Estimates, from a fitted model

For each compound: ML-estimated T_m [K]; ML-estimated thermal conductivity [W/(m K)]; ML-estimated enthalpy of formation [eV/atom]
SiGe2 is 1200 50 -0.04
Eu1 Si1 (Pm$\bar{3}$m) is 1600 5.1 -0.72
Cd2 Sn1 is 520 38 -0.01
O3 P1 Tl3 is 730 0.9 -1.41
Ca6 O11 Ta2 (P1) is 2500 3.0 -3.36
SbBr2 is 490 0.9 -0.55
Nb1 Ni2 is 1700 49 -0.23
Br3 Cu2 Rb1 is 610 0.38 -1.04
Ga2 Mn3 Se2 is 1100 3.1 -0.50
Ag2 Cd1 S4 Sn1 is 1200 1.0 -0.43
Be3 P2 is 2000 20 -0.49
HoCuHfS4 is 1600 1.4 -1.69
Ce1 F6 Rb3 is 1200 1.1 -3.49
Al4 La3 O11 Rb1 is 1900 3.0 -3.53
As1 S4 Te6 Tl12 Y1 is 820 0.34 -0.44
S2 Sn1 Sr2 Te2 is 1300 0.75 -1.39
LiSCN is 550 3.9 -0.39
Cl4 S1 is 250 1.3 -0.30
Co8 In9 O26 is 1800 8 -1.58
Co8 Ho26 Si9 is 1400 1.3 -0.57
Br2 Pt1 is 680 3.8 -0.32
Sb4I2O5 is 860 1.4 -1.19
S17Sn4 is 650 2.4 -0.27
Dy8 V1 is 1300 2.4 -0.01
AuScO3 is 1600 6.5 -2.01
Au1 Si1 is 960 34 -0.05
In$_{1.8}$Al$_{0.2}$S$_{3}$ is 1300 1.4 -0.81
Br3 Sc1 (C2/m) is 980 1.7 -2.00
NaSb$_{0.27}$Se$_{0.73}$ is 950 0.8 -0.94
La1 Ni1 is 1100 19 -0.27
Al12 Mn1 Tb4 is 1500 18 -0.44
Au2 Ta1 is 1800 28 -0.11